Calculated results with some random noise added

| Crystal | Symmetry | Case | Theory | Remark | Result |
|---|---|---|---|---|---|
| 4H-SiC | P63mc | As on Si's site next to S on C's site | approximate HSE06 | - | binding energy E_b (neutral defects, > 0 is attractive) 1.46 eV |
| monoclinic zirconia | - | Ti substitutional on Zr paired with a vacancy on the Zr sublattice | approximate HSE06 | the host may rearrange around Ti_Zr–v_Zr(0); the host may rearrange around Ti_Zr–v_Zr(-2); Ti_Zr–v_Zr can rearrange into a lower defect | (0/2-) CTL above the VBM 2.18 eV |
| tetragonal hafnium silicate (HfSiO4) | I41/amd | B substitutional on Si paired with antisite Si on the Hf sublattice | approximate HSE06 | the host may rearrange around B_Si–Si_Hf(+2) | (2+/0) CTL above the VBM 0.79 eV |
| β-silicon nitride | P63/m | Al substitutional on Si paired with a Mg substitutional on Si | approximate HSE06 | - | (2-/3-) CTL above the VBM 2.57 eV |
| monoclinic hafnium oxide | P21/c | Ca substitutional on Hf paired with an In substitutional on Hf | approximate HSE06 | the host may rearrange around Ca_Hf–In_Hf(-1); the host may rearrange around Ca_Hf(0) | binding energy E_b (Ca_Hf[0] + In_Hf[-] → (Ca_Hf-In_Hf)[-], > 0 is attractive) 0.93 eV |
| C-type scandium oxide | - | Mg substitutional on Sc paired with a vacancy on the Sc sublattice | approximate HSE06 | - | binding energy E_b (Mg_Sc[-] + V_Sc[0] → (Mg_Sc-V_Sc)[-], > 0 is attractive) 0.02 eV |
| hexagonal lanthanum oxide | - | Zr substitutional on La paired with an interstitial H atom | approximate HSE06 | - | binding energy E_b (Zr_La[+] + H_i[+] → (Zr_La-H_i)[2+], > 0 is attractive) 0.57 eV |
| hexagonal boron nitride | - | O substitutional on N paired with a Si substitutional on B | approximate HSE06 | - | (2+/+) CTL above the VBM 2.27 eV |
| GaP | F-43m | Zn migration by the interstitial mechanism, zinc-blende, charge +2 | approximate HSE06 | - | E_mig for 3D diffusion 0.5 eV |
| monoclinic gallium oxide | - | Si substitutional on Ga paired with an interstitial H atom | approximate HSE06 | - | binding energy E_b (neutral defects, > 0 is attractive) 0.46 eV |
| hexagonal gallium nitride | - | Fe substitutional on Ga | approximate HSE06 | - | (0/-) CTL above the VBM 2.9 eV |
| cubic boron arsenide (BAs) | F-43m | diffusion of interstitial Ge, zinc-blende, neutral charge state | approximate r2SCAN | - | E_mig for 3D diffusion 2.04 eV |
| tetragonal germanium dioxide (GeO2) | P42/mnm | diffusion of interstitial Mo, rutile, 2+ charge state, unpaired electrons: 2 | approximate HSE06 | - | energy barrier for migration along [0 0 1] 2.23 eV |
| cubic carbon (C) | Fd-3m | substitutional Al dopant paired with a substitutional Ge dopant | approximate HSE06 | - | binding energy E_b (Al_C[+] + Ge_C[0] → (Al_C-Ge_C)[+], > 0 is attractive) 1.36 eV |
| cubic zinc telluride (ZnTe) | F-43m | N substitutional on Te paired with a N substitutional on Te | approximate HSE06 | the host may rearrange around N_Te–N_Te(+2) | binding energy E_b (N_Te[-] + N_Te[-] + 4 h⁺ → (N_Te-N_Te)[2+], > 0 is attractive) 2.5 eV |
| wurtzite AlN | P63mc | N vacancy | approximate HSE06 | - | (+/0) CTL below the CBM 1.19 eV |
| monoclinic HZO (HfZrO4) | Pc | F substitutional on O paired with a Ti substitutional on Hf, alloy in an ordered configuration | approximate HSE06 | - | binding energy E_b (F_O[+] + Ti_Hf[-] → (F_O-Ti_Hf)[0], > 0 is attractive) 0.63 eV |
| trigonal silica (SiO2) | P3221 | diffusion of interstitial As, α-quartz, 1+ charge state, unpaired electrons: 2 | approximate HSE06 | The lowest form's or the saddle's largest moves, in the smaller cell and then in HSE06, add up to over 0.8 Å, so HSE06's value is less sure | energy barrier for migration along [0 0 1] 0.15 eV |
| monoclinic IGZO (InGaZnO4) | P2/m | diffusion of interstitial Au, ordered crystalline, 1+ charge state | approximate r2SCAN | r2SCAN's barrier changed by +0.31 eV from the smaller supercell to the larger, so it may not be converged in the cell's size | energy barrier for migration along [0 1 0] 1.11 eV |
| alpha-tin monoxide | P4/nmm | Y substitutional on Sn paired with an Y substitutional on Sn | approximate HSE06 | - | binding energy E_b (Y_Sn[+] + Y_Sn[+] → (Y_Sn-Y_Sn)[2+], > 0 is attractive) 0.16 eV |
| cubic calcium fluoride | - | interstitial F paired with interstitial F | approximate HSE06 | - | (0/-) CTL above the VBM 1.58 eV |
| alpha-alumina | R-3c | Zr substitutional on Al paired with an interstitial H atom | approximate HSE06 | - | binding energy E_b (neutral defects, > 0 is attractive) 4.02 eV |
| diamond cubic silicon | - | substitutional Sn dopant paired with an interstitial Cl atom | approximate HSE06 | Sn_Si–Cl_i(+1) is lower with its parts further apart | binding energy E_b (E_F = E_v + E_g/2, > 0 is attractive) 0.29 eV |
| c-indium oxide | - | Al substitutional on In paired with a N substitutional on O | approximate HSE06 | - | (+/0) CTL above the VBM 1.52 eV |
| Si2N2O | Cmc21 | C on N's site next to a vacancy of N | approximate HSE06 | C_N–v_N can rearrange into a lower defect; v_N can rearrange into a lower defect | binding energy E_b (n-type limit, E_F = E_c, > 0 is attractive) -0.69 eV |
| cubic yttrium oxide | Ia-3 | Ca substitutional on Y paired with a Hf substitutional on Y | approximate HSE06 | - | (+/0) CTL below the CBM 5.65 eV |
| ZrSiO4 | I41/amd | B migration by the interstitial mechanism, zircon-type, charge -1 | approximate HSE06 | - | E_mig for 3D diffusion 1.4 eV |
| 2H-molybdenum disulfide | - | N substitutional on S paired with a vacancy on the Mo sublattice | approximate HSE06 | the host may rearrange around N_S–v_Mo(-3); N_S–v_Mo(-3) may not be converged; N_S–v_Mo can rearrange into a lower defect | binding energy E_b (N_S[-] + V_Mo[2-] → (N_S-V_Mo)[3-], > 0 is attractive) -0.41 eV |
| MgO | Fm-3m | Al on Mg's site next to Li on Mg's site | approximate HSE06 | - | binding energy E_b (Al_Mg[+] + Li_Mg[-] → (Al_Mg-Li_Mg)[0], > 0 is attractive) 0.5 eV |
| hexagonal tungsten diselenide (WSe2) | P63/mmc | Se-vacancy-assisted migration of Se-site Cl, bulk 2H, 1+ charge state | approximate r2SCAN | - | energy barrier for migration within the (0 0 1) plane 2.94 eV |
| tetragonal tin dioxide (SnO2) | P42/mnm | O-vacancy-assisted migration of O-site Cl, rutile, 3+ charge state | approximate r2SCAN | - | E_mig for 3D diffusion 2.01 eV |
| wurtzite ZnO | P63mc | S on O's site next to interstitial H | approximate HSE06 | the host may rearrange around S_O(+2) | binding energy E_b (p-type limit, E_F = E_v, > 0 is attractive) -0.5 eV |